Estimates for ideal, clean interfaces

* V<sub>2</sub>C(110) (ζ-Fe2N structure) covered by K(110): estimated r2SCAN+rVV10 (remark: this method has passed no lab check, and failed one on pairs that react) work of separation 1 J/m²
* Ca<sub>2</sub>Si(100) (Pnma)/Al<sub>5</sub>C<sub>3</sub>N(0001) (P6<sub>3</sub>/mmc): estimated r2SCAN+rVV10 work of separation 0.7 J/m²
* Pm-3n Nb3Sn(100) on P42/n Zr3Si(100): estimated r2SCAN+rVV10 work of separation 4.1 J/m²
* Cmcm Pd3Te2(010) on Pm-3m SrHg(110): estimated r2SCAN+rVV10 work of separation 1.9 J/m²
* CuAu(001) (P4/mmm)/MgI<sub>2</sub>(0001) (P-3m1): estimated r2SCAN+rVV10 (remark: this method failed a lab check: work of separation) work of separation 0.4 J/m²
* Pnma Pd3B(001) on I4/mmm NbGa3(001): estimated r2SCAN+rVV10 work of separation 3 J/m²
* AgAlTe<sub>2</sub>(101) (I-42d)/ZrGeO<sub>4</sub>(112) (I4<sub>1</sub>/a): estimated r2SCAN+rVV10 work of separation 0.9 J/m²
* Ge<sub>3</sub>N<sub>4</sub>(10-10) (P31c)/ZnRh<sub>2</sub>O<sub>4</sub>(110) (Fd-3m): estimated r2SCAN+rVV10 work of separation 2.4 J/m²
* NdMg<sub>2</sub>(110) (Fd-3m)/NiAl(110) (Pm-3m): estimated r2SCAN+rVV10 work of separation 2.3 J/m²
* Zn(0001) (P6<sub>3</sub>/mmc)/Pb(100) (Fm-3m): estimated r2SCAN+rVV10 work of separation 0.9 J/m²
* Ru(10-10) (P6<sub>3</sub>/mmc)/TiTc(100) (Pm-3m): estimated r2SCAN+rVV10 work of separation 5.5 J/m²
* Fm-3m ZrC(100) on I41/amd Zr9S2(001): estimated r2SCAN+rVV10 work of separation 2.8 J/m²
* Pnnm CaBr2(100) on P4/nmm BaHI(001): estimated r2SCAN+rVV10 work of separation 0.2 J/m²
* Ni<sub>3</sub>Sn<sub>4</sub>(100) (C2/m)/Cu<sub>3</sub>Al(021) (Pmmn): estimated r2SCAN+rVV10 work of separation 2.7 J/m²
* Au(100) (Fm-3m)/MgSc<sub>2</sub>S<sub>4</sub>(100) (Fd-3m): estimated r2SCAN+rVV10 (remark: this method failed a lab check: work of separation) work of separation 0.9 J/m²
* Ti<sub>5</sub>Si<sub>4</sub>(100) (P4<sub>1</sub>2<sub>1</sub>2)/NaLuS<sub>2</sub>(0001) (R-3m): estimated r2SCAN+rVV10 (remark: this method failed a lab check: work of separation) work of separation 0.7 J/m²